Approximate values from a learned model for possibly hypothetical materials:

intermetallic Ni$_3$CuZn$_4$ (I4/mmm) by ML-r2SCAN -> G-modulus 61 GPa
La8Rh3Cu (R-3m) by ML-r2SCAN+rVV10 -> G-modulus 10.2 GPa
Sc$_2$Co$_2$O$_7$ (scandium cobalt oxide) (Fd$\bar{3}$m) by ML-r2SCAN -> estimated E$_{gap}$ 0.42 eV
tungsten(100)/molybdenum diselenide monolayer junction by ML-r2SCAN+rVV10 with HSE06 band edges (remark: this method failed a lab check) -> barrier height Φ$_{Bn}$ 0.77 eV
Be15MoO16 (Cm), (110) surface, from the bulk band edges by ML-r2SCAN -> IP 3.86 eV
Nb$_3$Au(100)/magnesium fluoride (100) contact by ML-r2SCAN+rVV10 with HSE06 band edges (remark: this method failed a lab check) -> barrier height Φ$_{Bn}$ 2.31 eV
ScNb$_3$C$_4$ (scandium niobium carbide) (Pm$\bar{3}$m), niobium interstitial migration, path: the easiest by ML-r2SCAN on a learned potential's paths -> migration barrier E$_m$ 1.03 eV
Ge$_2$In$_2$Te$_5$ (P1), neutral vacant indium site, In-rich growth conditions by ML-r2SCAN+rVV10 -> formation energy 1.36 eV
intermetallic Sr$_2$Zn (P$\bar{3}$m1), (0001) face by ML-r2SCAN -> ΔE_H* (r2SCAN) -0.60 eV
Ag(111) on CaSnO3(001) (orthorhombic perovskite structure) by ML-r2SCAN+rVV10 with HSE06 band edges -> barrier height Φ$_{Bn}$ 0.91 eV
osmium(10$\bar{1}$0)/palladium disulfide monolayer junction by ML-r2SCAN+rVV10 -> work per unit area to rigidly separate the interface 4.22 J m⁻²
CrMn$_2$Pt$_3$Sc$_8$Zn$_6$ (P4/mmm) by ML-r2SCAN -> B$_0$ 97 GPa
platinum monogermanide–AlGaN$_2$(000$\bar{1}$) interface by ML-r2SCAN with HSE06 band edges (remark: this method failed a lab check) -> barrier height Φ$_{Bn}$ 2.16 eV
Co$_3$K$_5$N$_6$ (Im$\bar{3}$m), (110) face by an ML model of the study of adsorption in HSE06+D4 (starting from r2SCAN's structures) -> H* adsorption energy ΔE$_{ads}$ (hybrid DFT, HSE06+D4) -0.97 eV
amorphous In66Ga25Si9 oxide by ML-r2SCAN+rVV10 (remark: a learned potential made the glass) -> per-atom formation energy -1.95 eV per atom
Ti$_{0.8}$Ta$_{0.2}$O$_{2.1}$ glass by ML-r2SCAN (remark: a learned potential made the glass) -> static relative permittivity ε$_r$ 28.7
Ag4(SeO4)Te (P213) by ML-r2SCAN+rVV10 -> estimated E$_{gap}$ 0.82 eV
F$_2$Mg$_3$N$_2$Nd$_6$O$_2$Se$_6$ (P$\bar{1}$), (10$\bar{2}$) face by ML-r2SCAN -> surface energy per unit area 0.68 J m⁻²
Ge$_2$S$_6$SnSr (C2/c) by ML-r2SCAN+rVV10 -> m$_h$ 1.22 m0
intermetallic RhIr$_4$ (P6$_3$/m), (11$\bar{2}$0) face by ML-r2SCAN -> work function Φ 5.06 eV
ordered MgTe$_{0.75}$Se$_{0.25}$ (Pmn2$_1$), (210) face by ML-r2SCAN+rVV10 -> surface energy per unit area 0.46 J m⁻²
ThTaGe$_2$ (thorium tantalum germanide) (Pnma), (010) face by ML-r2SCAN+rVV10 -> surface energy per unit area 1.54 J m⁻²
amorphous Ir93Bi7 oxide by ML-r2SCAN with HSE06's shift (remark: a learned potential made the glass; this method failed a lab check) -> estimated E$_g$ (Tauc) 3.51 eV
Sr$_3$In$_2$P$_4$ (strontium indium phosphide) (Pnnm), germanium substituting for indium by ML-HSE06 (remark: further charges may be stable) -> trap level E$_t$ − E$_v$ (1−/0) 1.32 eV
CaCu$_3$Ni$_4$O$_{12}$ (calcium copper nickel oxide) (Im$\bar{3}$) by ML-HSE06 -> estimated E$_{gap}$ 0.00 eV
RhIr3GaGe3 (Pm) by ML-r2SCAN -> plasma frequency 4.06 eV
scandium monosilicide–gallium nitride (0001) interface by ML-r2SCAN with HSE06 band edges (remark: this method failed a lab check) -> barrier height Φ$_{Bn}$ 0.51 eV
spinel Co$_2$O$_4$Zn, zinc interstitial migration, ion charge: 2, path: the easiest by ML-HSE06 on a learned potential's paths -> migration barrier E$_m$ 0.33 eV
Al$_{0.5}$Ca$_{0.5}$O$_{1.25}$ glass by ML-r2SCAN+rVV10 (remark: a learned potential made the glass) -> E-modulus 92 GPa
As$_4$Ge$_5$Se$_{33}$Te$_{58}$ glass by ML-r2SCAN (remark: a learned potential made the glass) -> static relative permittivity ε$_r$ 25.5
Ge$_{12}$H$_8$O$_6$S$_2$U (Cc) by ML-HSE06 -> estimated E$_{gap}$ 2.21 eV
zinc telluride (110) with a potassium hydride (110) overlayer by ML-r2SCAN+rVV10 with HSE06 band edges -> valence band lineup (KH measured from ZnTe) -2.12 eV